Ba3Ca3Sn2Ge (C2) | ML-r²SCAN shifted to the HSE06 gap | refractive index at long wavelengths: 4.0
hexagonal NdNb7O19 (#188) | ML-r²SCAN shifted to the HSE06 gap | refractive index at long wavelengths: 2.3
monoclinic Ra2TeSe4 (#11) | ML-r²SCAN+rVV10 shifted to the HSE06 gap | refractive index at long wavelengths: 2.8
AsH13C10S3N6 (Cm) | ML-r²SCAN+rVV10 shifted to the HSE06 gap | refractive index at long wavelengths: 1.8
monoclinic Cs2HgSiSe3Re (#8) | ML-r²SCAN shifted to the HSE06 gap | refractive index at long wavelengths: 2.5
monoclinic Ba2LaPaAs4 (#10) | ML-r²SCAN+rVV10 shifted to the HSE06 gap | refractive index at long wavelengths: 3.6
RbTlCeF6 (P63/mmc) | ML-r²SCAN shifted to the HSE06 gap | refractive index at long wavelengths: 1.6
monoclinic CsAg (#14) | ML-r²SCAN shifted to the HSE06 gap + SOC | refractive index at long wavelengths: 2.8
LuH19C9O14 (P-1) | ML-r²SCAN+rVV10 shifted to the HSE06 gap | refractive index at long wavelengths: 1.6
RbGaF3 (I4/mcm) | ML-r²SCAN+U shifted to the HSE06 gap | refractive index at long wavelengths: 1.55
trigonal RaGaIO6 (#149) | ML-r²SCAN shifted to the HSE06 gap | refractive index at long wavelengths: 1.8
triclinic Fr2HfSeS2 (#2) | ML-r²SCAN+rVV10 shifted to the HSE06 gap | refractive index at long wavelengths: 2.1
NaInF4 (P31) | ML-r²SCAN shifted to the HSE06 gap | refractive index at long wavelengths: 1.46
tetragonal Li4CdP5O15Cl (#75) | ML-r²SCAN shifted to the HSE06 gap | refractive index at long wavelengths: 1.58
hexagonal GdMnO3 (#185) | ML-r²SCAN+U shifted to the HSE06 gap | refractive index at long wavelengths: 2.1
monoclinic MnTeO3 (#11) | ML-r²SCAN+rVV10 shifted to the HSE06 gap | refractive index at long wavelengths: 2.1
monoclinic Na2MnNpSe4 (#10) | ML-r²SCAN shifted to the HSE06 gap | refractive index at long wavelengths: 2.6
triclinic C14H26Cr2N3NaO17 (#1) | ML-r²SCAN+U+rVV10 shifted to the HSE06 gap | refractive index at long wavelengths: 1.7
tetragonal Fr3TlI4 (#139) | ML-r²SCAN+rVV10 shifted to the HSE06 gap | refractive index at long wavelengths: 1.9
triclinic C22H22N4NiO4 (#2) | ML-r²SCAN shifted to the HSE06 gap | refractive index at long wavelengths: 1.8
monoclinic Cd2Ti3O8 (#12) | ML-r²SCAN shifted to the HSE06 gap | refractive index at long wavelengths: 2.2
orthorhombic Ca4Mn3O10 (#64) | ML-r²SCAN+U shifted to the HSE06 gap | refractive index at long wavelengths: 2.3
tetragonal NaBiSO4(TeO4) (#82) | ML-r²SCAN shifted to the HSE06 gap | refractive index at long wavelengths: 1.9
monoclinic Na2YSbSe4 (#10) | ML-r²SCAN+rVV10 shifted to the HSE06 gap | refractive index at long wavelengths: 2.9
monoclinic Ag3PSe4 (#5) | ML-r²SCAN+rVV10 shifted to the HSE06 gap | refractive index at long wavelengths: 2.9
trigonal MgAlIO6 (#163) | ML-r²SCAN shifted to the HSE06 gap | refractive index at long wavelengths: 1.8
C12N2F10 (C2/c) | ML-r²SCAN+rVV10 shifted to the HSE06 gap | refractive index at long wavelengths: 1.8
orthorhombic AgScSnTe3 (#63) | ML-r²SCAN+rVV10 shifted to the HSE06 gap | refractive index at long wavelengths: 4.1
tetragonal Mg4TiO5 (#87) | ML-r²SCAN+U shifted to the HSE06 gap | refractive index at long wavelengths: 1.9
rhombohedral RbScSe2 (#166) | ML-r²SCAN+rVV10 shifted to the HSE06 gap | refractive index at long wavelengths: 2.4
H25C12N5O5 (P21/c) | ML-r²SCAN+rVV10 shifted to the HSE06 gap | refractive index at long wavelengths: 1.6
monoclinic MgSnSi2O7 (#14) | ML-r²SCAN shifted to the HSE06 gap | refractive index at long wavelengths: 1.7